Surrogate-model predictions

compound	method	remark	work of interfacial separation [J/m²]
cubic ZrC (100)/cubic BeS (110)	ML-estimated r2SCAN+rVV10	this method failed a lab check: work of separation	1.1
cubic TiN (100)/tetragonal CdGeAs2 (100)	ML-estimated r2SCAN+rVV10	this method failed a lab check: work of separation	0.9
trigonal Ta2C (01-11)/orthorhombic CrSBr (001)	ML-estimated r2SCAN+rVV10	this method failed a lab check: work of separation	0.5
cubic ZrRh3 (100)/tetragonal ZnGa2Se4 (100)	ML-estimated r2SCAN+rVV10	this method failed a lab check: work of separation	2.4
P6222 TaGe2(10-10) on Pnnm FeP2(010)	ML-estimated r2SCAN+rVV10	this method failed a lab check: work of separation	2.7
cubic Laves phase MgCu2 (110)/trigonal MgBr2 (0001)	ML-estimated r2SCAN+rVV10	this method failed a lab check: work of separation	0.4
P63/mmc Be(10-10) on I4/mmm MoSi2(101)	ML-estimated r2SCAN+rVV10	-	2.8
tetragonal Hf5Te4 (110)/trigonal Ta2C (01-11)	ML-estimated r2SCAN+rVV10	-	1.9